Surrogate-model predictions

ML-predicted hybrid DFT (HSE06) gives Ti on Hf's site next to W on Hf's site in monoclinic HfO2 (P21/c) (remark: shallow levels aren't counted) a donor ionization energy (0/+1) of 2.24 eV.